Estimated by a model fitted to DFT

## cubic YbHg (111) on a hexagonal Ti₂AlC (0001) substrate
ML-r2SCAN+rVV10 results
ideal work of separation (W_sep): 2.76 J m⁻²

## cubic LaMg (110) on an orthorhombic Sr₂Sn (100) substrate
ML-r2SCAN+rVV10 results
remark: this method failed a lab check: work of separation
ideal work of separation (W_sep): 0.96 J m⁻²

## Pm-3m AuZn(111) on P-3m1 Sb2Te(0001)
ML-r2SCAN+rVV10 results
ideal work of separation (W_sep): 1.03 J m⁻²

## AlB2-type ThNi₂ (0001) on a cubic BeSe (100) substrate
ML-r2SCAN+rVV10 results
remark: this method failed a lab check: work of separation
ideal work of separation (W_sep): 1.87 J m⁻²

## trigonal SrMg₂N₂ (0001) on a trigonal Nd₂O₂Se (0001) substrate
ML-r2SCAN+rVV10 results
ideal work of separation (W_sep): 0.88 J m⁻²

## fcc Al (100) on a hexagonal Ni₃N (0001) substrate
ML-r2SCAN+rVV10 results
ideal work of separation (W_sep): 4.16 J m⁻²

## Pnma NiGe(001) on C2/c Ta2O5(110)
ML-r2SCAN+rVV10 results
remark: this method failed a lab check: work of separation
ideal work of separation (W_sep): 1.18 J m⁻²

## P-62m Yb3Si5(10-11) on I4/m Hf5Te4(100)
ML-r2SCAN+rVV10 results
ideal work of separation (W_sep): 0.77 J m⁻²

## L10 MnPt (110) on a TiO₂ (110) (P4₂/mnm) substrate
ML-r2SCAN+rVV10 results
remark: this method failed a lab check: work of separation
ideal work of separation (W_sep): 1.44 J m⁻²

## orthorhombic CrB (111) on a rhombohedral YOF (0001) substrate
ML-r2SCAN+rVV10 results
remark: this method failed a lab check: work of separation
ideal work of separation (W_sep): 0.53 J m⁻²

## SrO (110) covered by Rh (111)
ML-r2SCAN+rVV10 results
remark: this method failed a lab check: a work of adhesion's change between two substrates
separation work: 1.55 J m⁻²

## PbFCl-type LaSF (001) on a tetragonal InGaSb₂ (001) [zincblende (100)] substrate
ML-r2SCAN+rVV10 results
ideal work of separation (W_sep): 0.42 J m⁻²

## P63/mmc Ru(0001) on Fm-3m CdO(100)
ML-r2SCAN+rVV10 results
remark: this method failed a lab check: work of separation
ideal work of separation (W_sep): 1.95 J m⁻²

## tetragonal BaTiO₃ (110) on a cubic ZnAl₂O₄ (110) substrate
ML-r2SCAN+rVV10 results
ideal work of separation (W_sep): 2.8 J m⁻²

## C15 ZrW₂ (111) on a fcc Ni (111) substrate
ML-r2SCAN+rVV10 results
ideal work of separation (W_sep): 5.06 J m⁻²

## Fm-3m TbTe(100) on Pm-3m Ti3InN(100)
ML-r2SCAN+rVV10 results
ideal work of separation (W_sep): 2.04 J m⁻²

## fcc Pd (110) on a cubic YPt₃ (110) substrate
ML-r2SCAN+rVV10 results
ideal work of separation (W_sep): 3.75 J m⁻²

## tetragonal BaTiO₃ (100) on a cubic AlP (110) substrate
ML-r2SCAN+rVV10 results
ideal work of separation (W_sep): 1.08 J m⁻²

## tetragonal CoPt (100) on an orthorhombic Cr₃C₂ (001) substrate
ML-r2SCAN+rVV10 results
ideal work of separation (W_sep): 5.03 J m⁻²

## L12 Ni₃Si (100) on a tetragonal BaSrTi₂O₆ (110) [perovskite (100)] substrate
ML-r2SCAN+rVV10 results
remark: this method failed a lab check: work of separation
ideal work of separation (W_sep): 2.47 J m⁻²

## B2 TiRe (110) on a tetragonal CuGaS₂ (110) substrate
ML-r2SCAN+rVV10 results
remark: this method failed a lab check: work of separation
ideal work of separation (W_sep): 2.76 J m⁻²

## Pm-3m SrTl(110) on Fm-3m PtIn2(111)
ML-r2SCAN+rVV10 results
ideal work of separation (W_sep): 1.48 J m⁻²

## cubic HfN (100) on a fcc Au (100) substrate
ML-r2SCAN+rVV10 results
ideal work of separation (W_sep): 2.49 J m⁻²

## Pm-3n Mo3Ga(100) on P4/mmm CoPt(001)
ML-r2SCAN+rVV10 results
ideal work of separation (W_sep): 4.52 J m⁻²